Output of a DFT surrogate for real and hypothetical materials (not simulated directly)

| Compound | Space group | Theory | Maximum spin moment within an atomic sphere [Bohr magnetons] |
|---|---|---|---|
| tetragonal Fe2Pt5Zn | I4/mmm | ML-r2SCAN | 3.5 |